CuGeNa2O4 has an ML-estimated shear modulus that is 20 GPa.
Property summary for CeSn2: ML-estimated shear modulus μ, 35.3 GPa.